Surrogate-model predictions

ML-predicted HSE06 predicts that an interstitial Be atom complexed with a C-on-Hf substitution in m-HfO2 has a pairing energy for C_Hf[+] + Be_i[2+] ⇌ (C_Hf-Be_i)[3+] (energy cost of separating the pair) of 1.13 eV.
ML-HSE06 predicts that a Ga interstitial complexed with a Ta-on-Ga substitution in GaN has a pairing energy for Fermi energy at the conduction band edge (energy cost of separating the pair) of 1.55 eV.
ML-estimated HSE06 gives an Y-on-Ge substitution complexed with a Ga-on-Ge substitution in rutile GeO2 a pairing energy for neutral pair from neutral constituents (energy cost of separating the pair) of 0.82 eV.
surrogate HSE06 gives Na on Si's site next to interstitial Ni in diamond cubic Si (Fd-3m) a pairing energy for Na_Si[0] + Ni_i[0] ⇌ (Na_Si-Ni_i)[0] (energy cost of separating the pair) of 1.02 eV.
ML-predicted HSE06 gives Br on O's site next to interstitial F in theta-Al2O3 (C2/m) a pairing energy for neutral pair from neutral constituents (energy cost of separating the pair) of 6 eV.
ML-predicted HSE06 gives C on the Si site complexed with an As-on-C substitution in 4H-SiC a pairing energy for As_C[+] + C_Si[0] ⇌ (As_C-C_Si)[+] (energy cost of separating the pair) of 1.23 eV.
surrogate HSE06 predicts that an interstitial Fe atom complexed with a Ti-on-Ga substitution in ZnGaInO4 (P2/m) (long-range-ordered alloy) has a pairing energy for Ti_Ga[+] + Fe_i[+] ⇌ (Ti_Ga-Fe_i)[2+] (energy cost of separating the pair) of -0.34 eV.
surrogate HSE06 gives a Ge-on-B substitution complexed with a Be-on-B substitution in h-BN (P6_3/mmc) a pairing energy for Be_B[-] + Ge_B[-] ⇌ (Be_B-Ge_B)[2-] (energy cost of separating the pair) of -0.38 eV.
ML-HSE06 predicts that a Mn-on-Zr substitution complexed with a Cl-on-O substitution in monoclinic ZrO2 has a pairing energy for Cl_O[+] + Mn_Zr[2-] ⇌ (Cl_O-Mn_Zr)[-] (energy cost of separating the pair) of 1.24 eV.
ML-predicted HSE06 gives an interstitial Cu atom complexed with a C-on-P substitution in GaP a pairing energy for neutral pair from neutral constituents (energy cost of separating the pair) of 2.8 eV.
surrogate HSE06 gives Mg on Al's site next to interstitial Li in wurtzite AlN (P63mc) a pairing energy for Mg_Al[0] + Li_i[+] ⇌ (Mg_Al-Li_i)[+] (energy cost of separating the pair) of 0.3 eV.
surrogate HSE06 gives Mo on Ga's site next to Sn on Ga's site in β-Ga2O3 (C2/m) a pairing energy for Mo_Ga[3+] + Sn_Ga[+] ⇌ (Mo_Ga-Sn_Ga)[4+] (energy cost of separating the pair) of -1.07 eV.
ML-HSE06 predicts that an interstitial N atom complexed with a Zn-on-Si substitution in zircon-type ZrSiO4 has a pairing energy for Zn_Si[2-] + N_i[2-] ⇌ (Zn_Si-N_i)[4-] (energy cost of separating the pair) of -1.45 eV.
ML-HSE06 gives a Si-on-O substitution complexed with a Hf-on-In substitution in bixbyite In2O3 (Ia-3) a pairing energy for neutral pair from neutral constituents (energy cost of separating the pair) of 0.6 eV.